| formula | method | remark | electron barrier from the first layer into the second [eV] |
|---|---|---|---|
| GaAs/GaSb on InP(001) | ML-HSE06+SOC | this method failed a lab check | 0.65 |
| interface of Si$_{0.8125}$Ge$_{0.1875}$ with Si$_{0.59375}$Ge$_{0.40625}$, coherently strained to (001)-oriented Si$_{0.25}$Ge$_{0.75}$ | ML-HSE06+SOC | this method failed a lab check | 0.20 |